| crystal | space group | functional | bulk resistivity at room temperature [μΩ·cm] |
|---|---|---|---|
| FrSc4GePSe | C2/m | ML-r2SCAN | 68 |
| SnZn7 | Fm-3m, #225 | ML-r2SCAN | 9 |
| C4La3Zr | Cmmm, #65 | ML-r2SCAN | 78 |
| Ge4HgNd3Ni4 | P1, #1 | ML-r2SCAN | 62 |
| Ag2PrPt5 | Immm, #71 | ML-r2SCAN | 18 |
| CaRh3Co2 | P6/mmm | ML-r2SCAN | 24 |
| Ga7Te15V5 | Fm-3m, #225 | ML-r2SCAN | 172 |
| GeRu2 | Pnma, #62 | ML-r2SCAN | 44 |